Pb3BiNiSc3O13 (Pc) by ML-r²SCAN => E(lowest non-FM order) − E(FM) -3 meV per magnetic atom
Nb2VB6 (P6/mmm) by ML-r²SCAN => E(lowest non-FM order) − E(FM) -5 meV per magnetic atom
Ba7Sm4V2Sb8 (P63/mcm) by ML-r²SCAN (remark: 4f moments left out) => E(lowest non-FM order) − E(FM) -14 meV per magnetic atom
SiMn3O9 (R-3m) by ML-r2SCANh => E(lowest non-FM order) − E(FM) -3 meV per magnetic atom
MgCoV2O7 (C2) by ML-r2SCAN+U => E(lowest non-FM order) − E(FM) 0 meV per magnetic atom
Sm2AlCrO6 (P21/c) by ML-HSE (remark: 4f moments left out) => E(lowest non-FM order) − E(FM) -3 meV per magnetic atom
Gd3GaO6 (Cmc21) by ML-r²SCAN => E(lowest non-FM order) − E(FM) -2 meV per magnetic atom
V2TiAs5 (P21/m) by ML-r2SCAN+rVV10 => E(lowest non-FM order) − E(FM) -10 meV per magnetic atom
Mn4ZnNi3Si8O24 (Cmc21) by ML-r2SCAN+U => E(lowest non-FM order) − E(FM) -7 meV per magnetic atom
CoTcO4 (P2/c) by ML-r2SCAN+U => E(lowest non-FM order) − E(FM) -21 meV per magnetic atom
Ta3Ti3Co2C (R3m) by ML-r²SCAN => E(lowest non-FM order) − E(FM) -4 meV per magnetic atom
VY7PdAu3 (P42mc) by ML-r²SCAN => E(lowest non-FM order) − E(FM) -14 meV per magnetic atom
Mn6Cu3Ni2Pt2Rh22 (Immm) by ML-r²SCAN => E(lowest non-FM order) − E(FM) -48 meV per magnetic atom
Y2MgNi9 (R3m) by ML-r²SCAN => E(lowest non-FM order) − E(FM) 8 meV per magnetic atom
Mo3Ni4Si (R-3m) by ML-r²SCAN => E(lowest non-FM order) − E(FM) 0 meV per magnetic atom
Y5Lu7Fe14C17 (P-4m2) by ML-GGA-PBEsol => E(lowest non-FM order) − E(FM) -2 meV per magnetic atom
V2Pd6Pt (Immm) by ML-r²SCAN => E(lowest non-FM order) − E(FM) -55 meV per magnetic atom
SrV12B2Se2O21 (I-42m) by ML-r2SCAN+U => E(lowest non-FM order) − E(FM) -23 meV per magnetic atom
NiPd2Pt2 (I4/mmm) by ML-r²SCAN => E(lowest non-FM order) − E(FM) 8 meV per magnetic atom
Co2Sn (Fm-3m) by ML-r2SCAN+rVV10 => E(lowest non-FM order) − E(FM) 17 meV per magnetic atom
Co3Cr (Fm-3m) by ML-OFR2 => E(lowest non-FM order) − E(FM) 22 meV per magnetic atom
CuMn(TlO3)2 (P2/c) by ML-r2SCAN+U => E(lowest non-FM order) − E(FM) -4 meV per magnetic atom
MnZn2Co2Rh4 (P4/nmm) by ML-r²SCAN => E(lowest non-FM order) − E(FM) 18 meV per magnetic atom
Mo15CrC16 (Im-3m) by ML-r²SCAN => E(lowest non-FM order) − E(FM) -9 meV per magnetic atom
Cd4Zn11Co2SnSe18 (P3m1) by ML-r²SCAN => E(lowest non-FM order) − E(FM) -40 meV per magnetic atom
Fe3ReTe5 (P-62m) by ML-r²SCAN => E(lowest non-FM order) − E(FM) -121 meV per magnetic atom
Y2Mn2Si2N (C2/m) by ML-r²SCAN => E(lowest non-FM order) − E(FM) -124 meV per magnetic atom
Mn2Pt6Cu (P42/mnm) by ML-r²SCAN => E(lowest non-FM order) − E(FM) -37 meV per magnetic atom
Ca4Pb4FeAl3Nb4O24 (P-43m) by ML-HSE => E(lowest non-FM order) − E(FM) -16 meV per magnetic atom
Cu16O31F (P3m1) by ML-r²SCAN => E(lowest non-FM order) − E(FM) -2 meV per magnetic atom
CsTlNi2Cr3O12 (P213) by ML-r2SCAN+U => E(lowest non-FM order) − E(FM) -2 meV per magnetic atom
RuSb3O6 (P-3) by ML-r2SCAN+U+rVV10 => E(lowest non-FM order) − E(FM) -5 meV per magnetic atom